Values estimated by a neural network for materials that may not exist (not first-principles results)

ML-r²SCAN run on PrCr2SbO9 (space group C2/c) finished: effective hole mass = 10 mₑ